Compound, Space group, Method, Remark, Result
Mo-terminated MoC(0001) (tungsten carbide structure)/Ag(001) interface, -, ML-r2SCAN+rVV10, this method failed a lab check, work of separation 2.91 J/m²
Ge1 Li3 Sb3 Te7, R3, ML-r²SCAN, -, bulk modulus 24.7 GPa